Estimated by a model fitted to DFT

Calculations on Fm-3m Th(111) on P63/mmc YSF(0001) with ML-predicted r²SCAN+rVV10 (remark: this method failed a lab check: work of separation) yield a work of separation of 0.97 J/m².
With ML-predicted r²SCAN+rVV10, we obtain for a WN(10-10)/CoGa(110) junction a work of separation of 1.7 J/m².